Learned estimates of DFT results for known or invented materials:

compound	theory	remark	n-type SBH [eV]
Im-3m Nb(110) on Pnnm OsAs2(101)	ML-r²SCAN+rVV10 with HSE06 band edges	this method failed a lab check	0.6
HfO₂(010) (Pbca) with a LaSn₃(100) (Pm3̄m) overlayer, fit 2	ML-r²SCAN+rVV10 with HSE06 band edges	this method failed a lab check	1.3